A fitted model's guesses for possibly hypothetical materials (not calculations).

[ML-r2SCAN] Ra6In3Bi4Au3O18 (P3m1), at 300 K: isotopically pure κph = 1.33 W/m·K
[ML-r²SCAN+U] AgCrO2 (R-3m), (10-11) slab: ionization potential = 4.59 eV
[ML-r²SCAN+rVV10 with HSE06 band edges] P63/mmc PtSn(10-11) on Fddd Ag2SeO4(011) (remark: this method failed a lab check): electron injection barrier = 0.35 eV
[ML-r2SCAN] Ca4BeCdSi3P8 (I-4): electronic part of the relative permittivity at the r²SCAN level = 8.7
[ML-r²SCAN+rVV10] orthorhombic PtO2 (010)/tetragonal CaHCl (001) (remark: this method failed a lab check): work of interfacial separation = 0.70 J/m^2
[ML-r²SCAN+rVV10] tetragonal MoSi2 (001)/orthorhombic CsS (101) (remark: this method failed a lab check): work of interfacial separation = 0.48 J/m^2
[ML-r²SCAN+rVV10] cubic Pb (110)/cubic CaSe (100) (remark: this method failed a lab check): work of interfacial separation = 0.44 J/m^2
[ML-r2SCAN] Mn3Al5FeCo4 (P-3m1): estimated electronic band gap = 0.00 eV